Estimates, from a fitted model

Each compound, then its ML-estimated refractive index n
Ni$_{2}$SeO$_{5}$: 1.92
Mg$_{3}$H$_{14}$Se$_{3}$N$_{2}$O$_{16}$ (Cmc2$_{1}$, #36): 1.60
EuP3.8As0.2HO12: 1.62
Cs$_{2}$Ba$_{2}$Cr$_{3}$O$_{12}$: 1.83
NaMnV$_{2}$As$_{3}$O$_{12}$: 1.89
Sc$_{2}$TaV$_{7}$O$_{23}$: 1.99
KTbF$_{4}$: 1.45
Te$_{0.7}$Se$_{2.3}$Sb$_{2}$: 5.00
ZnCuH$_{3}$IO$_{3}$: 1.85
cobalt(II) hexafluoroarsenate: 1.38
Ca0.51Fe0.49O: 1.99
Na3FeC6N6 (P21/c): 1.56
Ge$_{3}$(SmO$_{3}$)$_{4}$: 1.91
Cs0.37Rb0.63SnI3: 2.50
EuSeO3F: 1.91
CdZr$_{2}$I$_{4}$: 2.63
Ca$_{4}$Ti$_{2}$MnGe$_{4}$O$_{18}$: 1.94
thulium(III) bromide: 1.86
CrC$_{2}$: 3.88
KSF$_{5}$: 1.37
TlCoF$_{3}$: 1.78
Rb$_{2}$NbI$_{2}$Br$_{5}$Cl$_{4}$: 2.03
Pb0.1104Sn0.4416Cd0.273Sr0.175F2: 1.73
Sr$_{2}$NbRhO$_{6}$: 2.44